# Machine-learning estimates for real and hypothetical materials (not simulated directly)

Task: estimate the ML-r²SCAN result for Pd5AuMg3 (space group P63/mcm).
Answer: interband imaginary permittivity ε″ at 1.25 eV 20.5

Q: What does ML-r²SCAN give for Au7In2Al2 (space group C2/m)?
A: The interband imaginary permittivity ε″ at 1.25 eV is 40.7.

Task: estimate the ML-r²SCAN result for Sc11Ti6Cu3Sb6 (space group Pm).
Answer: interband imaginary permittivity ε″ at 1.25 eV 24.2

Q: What does ML-r²SCAN give for LaAl8Zn9Pt2W2 (space group P4/mbm)?
A: The interband imaginary permittivity ε″ at 1.25 eV is 33.9.

Task: estimate the ML-r²SCAN result for CoMg3Si12 (space group P4/mmm).
Answer: interband imaginary permittivity ε″ at 1.25 eV 37.3

Q: What does ML-r²SCAN give for Ba3Sr3MgZn12Tc4 (space group R3m)?
A: The interband imaginary permittivity ε″ at 1.25 eV is 23.3.

Task: estimate the ML-r2SCAN+rVV10 result for Ce3PTe2 (space group P-3m1).
Answer: interband imaginary permittivity ε″ at 1.25 eV 4.69

Task: estimate the ML-r²SCAN result for Sc6CoBi2 (space group P-62m).
Answer: interband imaginary permittivity ε″ at 1.25 eV 21.9

Task: estimate the ML-r²SCAN result for Cu5Ru4Ge4 (space group I4/m).
Answer: interband imaginary permittivity ε″ at 1.25 eV 30.5

Task: estimate the ML-r²SCAN result for Ca8SnZn2 (space group C2/m).
Answer: interband imaginary permittivity ε″ at 1.25 eV 24.2

Q: What does ML-r²SCAN give for CrIr2Pd2 (space group I4/mmm)?
A: The interband imaginary permittivity ε″ at 1.25 eV is 53.1.

Q: What does ML-r²SCAN give for BaSc2 (space group Imma)?
A: The interband imaginary permittivity ε″ at 1.25 eV is 26.9.

Task: estimate the ML-r²SCAN result for Sc4Ni2Pd5 (space group P2/m).
Answer: interband imaginary permittivity ε″ at 1.25 eV 23.0

Q: What does ML-r²SCAN give for Pt5Al (space group P21/m)?
A: The interband imaginary permittivity ε″ at 1.25 eV is 39.6.

Task: estimate the ML-r2SCAN+rVV10 result for Sr2Ca2As2F (space group I4/mmm).
Answer: interband imaginary permittivity ε″ at 1.25 eV 2.21

Q: What does ML-r²SCAN give for ZrPtZn2 (space group Cmcm)?
A: The interband imaginary permittivity ε″ at 1.25 eV is 26.1.

Q: What does ML-r²SCAN give for Sc2ZnGa3 (space group I-4c2)?
A: The interband imaginary permittivity ε″ at 1.25 eV is 22.9.

Q: What does ML-r²SCAN give for Ni15Au6Si (space group R-3)?
A: The interband imaginary permittivity ε″ at 1.25 eV is 33.7.

Q: What does ML-r²SCAN give for BaSr2In9 (space group R-3m)?
A: The interband imaginary permittivity ε″ at 1.25 eV is 38.4.

Task: estimate the ML-r²SCAN result for Ti4Ga3Sn (space group Pmm2).
Answer: interband imaginary permittivity ε″ at 1.25 eV 25.1

Task: estimate the ML-r²SCAN result for HfMg4Si3 (space group I4/mcm).
Answer: interband imaginary permittivity ε″ at 1.25 eV 17.4

Task: estimate the ML-r²SCAN result for La2Ir4Zn3In (space group P-4m2).
Answer: interband imaginary permittivity ε″ at 1.25 eV 32.0

Q: What does ML-r²SCAN give for Ru5Al4Sn (space group P4/mmm)?
A: The interband imaginary permittivity ε″ at 1.25 eV is 2.62.

Q: What does ML-r²SCAN give for LuTa15Ti3CoMo18 (space group Pnma)?
A: The interband imaginary permittivity ε″ at 1.25 eV is 33.9.